# Approximate values from a learned model for real and hypothetical materials

With ML-r2SCAN+rVV10 with HSE06 band edges, we obtain for P21/m NbSe3(001) on R-3c GaF3(01-12) (remark: this method failed a lab check) an electron barrier of 0.6 eV.

Calculations on a magnesium-on-scandium antisite defect (Mg_Sc) in MgSc2Se4 (magnesium scandium selenide) [Fd-3m] with ML-HSE06 (remark: further charges may be stable) yield a transition level above valence band (0/-1) of 0.1 eV.

Calculations on Ta12Al4Co12NiRh3 [Amm2] with ML-LDA yield a shear modulus of 104 GPa.

Calculations on a dilute P impurity in Rh (elemental rhodium) [P63/mmc] with ML-r²SCAN yield a heat of solution from its element of -0.8 eV.

Calculations on Zn2Be3Te5(11-1) [C2] with ML-r2SCAN+rVV10 yield an ionization energy of 5.6 eV.

With ML-r²SCAN, we obtain for Hf4Au [I4/m] a plasma frequency of 3.5 eV.

With ML-r2SCAN+rVV10 with HSE06 band edges, we obtain for orthorhombic Ca2Si (001) covered by orthorhombic TiSi (110) (remark: this method failed a lab check) an electron barrier of 0.5 eV.

With ML-r2SCAN+rVV10, we obtain for a film of Co (0001) on Ti-terminated Ti2AlN (0001) (211 MAX structure) (remark: this method failed a lab check) a work of separation of 5.3 J/m².

Calculations on Y4Mg3 [I-43d] with ML-r2SCAN, quasi-harmonic to first order yield a mean linear thermal expansion at 300 K by r2SCAN of 13 10⁻⁶/K.

With ML-r²SCAN, we obtain for amorphous B61Na18Zr15Ga6 oxide (remark: a learned potential made the glass) a static dielectric constant of 6.9.

With ML-r²SCAN, we obtain for MnPN3 [P-1] a bulk modulus of 136 GPa.

Calculations on ZnO (000-1) with a Mo3Ge overlayer with ML-r2SCAN with HSE06 band edges (remark: this method failed a lab check) yield an electron barrier of 0.0 eV.

Calculations on a cubic MgSe2 (110)/cubic BaSnO3 (110) junction, lattice match 3 with ML-r2SCAN+rVV10 with HSE06 band edges yield a valence offset (film less substrate) of 2.2 eV.

Calculations on silicon lanthanum aluminum oxide glass (Si0.49La0.3Al0.21O1.745) with ML-r²SCAN (remark: a learned potential made the glass) yield a formation energy of -3.2 eV/atom.

With ML-DD-RSH-CAM, we obtain for selenium incorporated on the sulfur sublattice (Se_S) in BaMo2S4 [P-1] (remark: further charges may be stable) a transition level above valence band (+1/0) of 0.0 eV.

Calculations on amorphous Co80Nb20 oxide with ML-r2SCAN+rVV10 (remark: a learned potential made the glass) yield a formation energy of -2.0 eV/atom.